Task: estimate the ML-DFT-r2SCAN result for a (110)-oriented surface of LaMg$_{2}$Zn$_{2}$ intermetallic [I4/mmm].
Answer: surface energy γ 1.00 J m⁻²

Task: estimate the ML-optB86b-vdW result for ordered Ag$_{7}$SbTe$_{1.5}$Se$_{4.5}$ [R3].
Answer: estimated E$_{gap}$ 0.00 eV

Task: estimate the ML-DFT-r2SCAN result for amorphous Nd54Ge28Al18 oxynitride with 37% N (remark: a learned potential made the glass).
Answer: formation energy per atom (ΔE$_{f}$) -2.33 eV per atom

Task: estimate the ML-r2SCAN+rVV10 with HSE06 band edges result for the In$_{4}$Te$_{3}$(010)/ZnGa$_{2}$O$_{4}$(110) heterojunction.
Answer: valence band offset ΔE$_{v}$ (positive if lower in ZnGa$_{2}$O$_{4}$) 3.66 eV

Task: estimate the ML-r2SCAN+U+rVV10 result for a (001)-oriented surface of Sr$_{2}$Pa$_{3}$Mn$_{2}$O$_{12}$ (strontium protactinium manganese oxide) [Cm].
Answer: VBM depth below vacuum 4.24 eV

Q: What does ML-DFT-r2SCAN give for La$_{6}$CoPt$_{9}$W$_{2}$ intermetallic [P6$_{3}$/mmc]?
A: The estimated E$_{gap}$ is 0.00 eV.

Task: estimate the ML-DFT-r2SCAN result for ScCu$_{2}$ intermetallic [Cmcm] (remark: without LO-TO splitting).
Answer: top zone-centre optical mode 252 cm^-1

Q: What does ML-DFT-r2SCAN give for the (131) surface of Ba5CdO6 [C2/m] (from the bulk band edges)?
A: The VBM depth below vacuum is 3.36 eV.

Task: estimate the ML-DFT-r2SCAN result for YTe on Ge(111).
Answer: areal energy density of the interface 0.01 J m⁻²

Q: What does ML-DFT-r2SCAN give for the (110) surface of HfZr2Fe8Al [Cm]?
A: The surface energy γ is 2.38 J m⁻².

Task: estimate the ML-DFT-r2SCAN result for a (01-1)-oriented surface of O$_{12}$P$_{4}$Sb [P-1].
Answer: surface energy γ 0.37 J m⁻²

Task: estimate the ML-r2SCAN+rVV10 result for K2Zn2Hg2Te2Se5 [C2].
Answer: isotopically pure average lattice thermal conductivity at 300 K (r2SCAN, BTE) 0.40 W/m-K

Task: estimate the ML model of a dielectric-dependent hybrid + SOC result for the interface of Sr$_{0.5}$Pb$_{0.5}$Hf$_{0.25}$Sn$_{0.75}$O$_{3}$ with AgNbO$_{3}$, pseudomorphic on LaInO$_{3}$(001) (remark: this method failed a lab check).
Answer: conduction band offset ΔE$_{c}$ (positive if lower in Sr$_{0.5}$Pb$_{0.5}$Hf$_{0.25}$Sn$_{0.75}$O$_{3}$) -1.80 eV

Q: What does ML-DFT-HSE06 give for CdSb$_{2}$Se$_{4}$ [I-42m]?
A: The optical permittivity ε$_{opt}$ is 10.4.

Q: What does ML-DFT-r2SCAN give for a (001)-oriented surface of MoAl$_{4}$Si$_{3}$ (molybdenum aluminum silicide) [I4/mcm]?
A: The E$_{vac}$ − E$_{F}$ is 4.32 eV.

Q: What does ML-r2SCAN with HSE06 band edges give for YTe on top of ZnSe(110) (remark: this method failed a lab check)?
A: The Φ$_{Bn}$ is 0.56 eV.